Wherever a method is named below, the value is a machine-learned estimate of what it would give, not a calculation or measurement. Some random noise has been added.

The value we adopt for the ML-HSE06 binding energy (cost of moving the two defects far apart, all species neutral) of a defect pair in SrTiO3 (I4/mcm) with Cu at an interstitial site next to the Ta_i defect is 0.4 eV.
The ML-HSE06 functional places the pair binding energy (neutral charge states, negative if unbound) for monoclinic ZrO2 containing Pd at a site normally held by Zr and an interstitial H atom as nearest neighbours at about 4.7 eV.
Here the binding energy (energy released when two neutral defects form a neutral pair) for a pair of adjacent defects in SiC (P63mc) comprising Hf at a site normally held by Si and an extra Cr atom between lattice sites is given by ML-HSE06 as 0.24 eV.
Within the ML-HSE06 approximation, the association energy (energy released on pairing, with all species neutral) for C on the F sublattice in the first coordination shell of the Re-on-Ca substitution in CaF2 (Fm-3m) takes the value about 8.0 eV.
The pair binding energy (neutral charge states, negative if unbound) for a vacancy left by a missing S atom as a nearest neighbour of an extra Cu atom on the monolayer in monolayer WS2, according to ML-HSE06, is 2.4 eV.
The value we adopt for the ML-HSE06 binding energy (separated minus paired, all defects neutral) of a pair of adjacent defects in Sc2O3 comprising the As_O substitutional defect and an interstitial H atom is 2.67 eV.
The table lists the ML-HSE06 binding energy (drop in energy from two distant neutral defects to one neutral pair) for a pair of adjacent defects in zinc-blende ZnS comprising the As_Zn substitutional defect and the Se-on-S substitution as 0.4 eV.
The value we adopt for the ML-HSE06 pair binding strength (energy by which the neutral pair lies below its separate neutral constituents) of the 1NN complex of one C atom in place of a host As atom with Na at an interstitial site in BAs is 1.34 eV.
Result for substitutional Bi on the C site and interstitial S side by side in SiC (F-43m), ML-HSE06 level, pair dissociation energy (energy needed to split the neutral pair into isolated neutral defects): 2.28 eV.
Q: What is the ML-HSE06 pair binding energy (energy of the isolated neutral defects minus that of the neutral pair) for the nearest-neighbour pair of Mn substituting for Al and one C atom in place of a host N atom in AlN (P63mc)? A: about 2.32 eV.
For a system consisting of the nearest-neighbour pair of Cr at a site normally held by Ti and As occupying one O site in TiO2 (P42/mnm) (remark: all defects neutral), the ML-HSE06 pair binding energy is 0.7 eV.
The ML-HSE06 result for the pair stabilization energy (energy saved by combining two neutral defects into a neutral complex) of SiC (F-43m) with one vanadium atom in place of a host Si atom sitting right next to the Zn interstitial is 1.4 eV.
